Machine-learning estimates, not calculations

Pnma platinum monogermanide (001) covered by Pm-3m Pd₃Sn(110) by surrogate r2SCAN+rVV10 → ideal work of separation 2.82 J m-2
I4/mmm OsAl₂(101) covered by R-3m boron subarsenide (10-11) by surrogate r2SCAN+rVV10 → ideal work of separation 3.48 J m-2